ML estimates for possibly hypothetical materials

| Formula | Space group | Method | G-modulus [GPa] |
|---|---|---|---|
| cubic Nb₆Ni₆C | Fd3̄m, cubic | ML-DFT-r2SCAN | 103 |